* Ge10Ba60Se30 glass: ML-r²SCAN+rVV10 (remark: a learned potential made the glass) mass density 4.9 g/cm3
* 50.8Nb2O5-13.1Ta2O5-19.7TiO2-16.4TeO2 glass (mol%): ML-r²SCAN+rVV10 (remark: a learned potential made the glass) mass density 4.9 g/cm3